{"formula": "NiSiO3", "sg": "Pbcn, orthorhombic", "xc": "ML-SCAN", "heat of formation [eV atom⁻¹]": -2.3}
{"formula": "Sr3OTe2", "sg": "P4/nmm, tetragonal", "xc": "ML-r2SCAN meta-GGA", "estimated band gap Eg [eV]": 2.2}
{"formula": "junction between Ag0.5K0.5NbO3 and Ca0.5Ba0.5SnO3, pseudomorphic on Ba0.5Sr0.5HfO3(001)", "xc": "an ML model of a dielectric-dependent hybrid + SOC", "remark": "this method failed a lab check", "Ec(Ba0.5Ca0.5SnO3) - Ec(K0.5Ag0.5NbO3) [eV]": 0.2}
{"formula": "CuZn/Si(111) stack", "xc": "ML-r2SCAN meta-GGA", "interface energy per unit area [J m-2]": 0.9}
{"formula": "Sr6Cu2PdC3O18", "sg": "P-421m", "xc": "ML-HSE06 hybrid DFT", "estimated band gap Eg [eV]": 2.1}
{"formula": "SnAs", "sg": "Fm-3m, cubic", "case": "neutral vacant Sn site (VSn), Sn-rich growth conditions", "xc": "ML-r2SCAN meta-GGA", "E_f [eV]": 0.9}
{"formula": "Zn3Al3TaSi2O14 (10-10) surface", "sg": "P321, trigonal", "case": "from the bulk band edges", "xc": "ML-HSE06 hybrid DFT", "E_vac − E_VBM [eV]": 9.0}
{"formula": "La3GaO6", "sg": "Cmc2_1, orthorhombic", "xc": "ML-r2SCAN meta-GGA", "ε_elec from r2SCAN": 4.0}
{"formula": "Rb6Ba3Zr2SnS12", "sg": "I222", "xc": "ML-r2SCANh", "static dielectric constant": 9}
{"formula": "a-Al0.35Mg0.26Pb0.23Hf0.16O1.33", "xc": "ML-r2SCAN+rVV10", "remark": "a learned potential made the glass", "modulus of elasticity [GPa]": 89}
{"formula": "junction between Ge0.6875Si0.3125 and GaAs, pseudomorphic on Si0.375Ge0.625(001)", "xc": "ML-HSE06 + SOC", "remark": "this method failed a lab check", "Ec(GaAs) - Ec(Si0.3125Ge0.6875) [eV]": 0.0}
{"formula": "Ba2YCu2Sn2S", "sg": "R-3m, rhombohedral", "xc": "ML-DFT (PBEsol)", "bulk resistivity at room temperature [μΩ-cm]": 48}
{"formula": "cubic Pt(110) on top of hexagonal MoTe2(0001)", "xc": "ML-r2SCAN+rVV10 with HSE06 band edges", "remark": "this method failed a lab check", "n-type SBH [eV]": 0.5}
{"formula": "Na(110)/olivine-structured Mg2SiO4(100)", "xc": "ML-r2SCAN+rVV10", "remark": "this method failed a lab check", "separation work [J m-2]": 0.7}
{"formula": "Ba0.5Pb0.5SnO3/PbHf0.5Ti0.5O3 on SmScO3(001)", "xc": "an ML model of a dielectric-dependent hybrid + SOC", "remark": "this method failed a lab check", "Ev(Ba0.5Pb0.5SnO3) - Ev(PbHf0.5Ti0.5O3) [eV]": -0.9}
{"formula": "a-Se0.86Ga0.07Zn0.07", "xc": "ML-r2SCAN with HSE06's shift", "remark": "a learned potential made the glass; this method failed a lab check", "estimated optical band gap (Tauc) [eV]": 1.4}